Surrogate-model predictions

surrogate r2SCAN+rVV10 gives a NbTe2 (10-1) [C2/m]/NaF (100) [Fm-3m] stack (remark: this method failed a lab check: work of separation) an ideal work of separation of 0.19 J m⁻². surrogate r2SCAN+rVV10 gives a CuAl2 (101) [I4/mcm]/HfGe2 (010) [Cmcm] stack an ideal work of separation of 2.33 J m⁻². surrogate r2SCAN+rVV10 predicts that a MgAg (100) [Pm-3m]/Sn (100) [I41/amd] stack has an ideal work of separation of 1.39 J m⁻². surrogate r2SCAN+rVV10 predicts that a GdNbO4 (010) [C2/c]/InSbS3 (001) [Pnma] stack has an ideal work of separation of 0.3 J m⁻².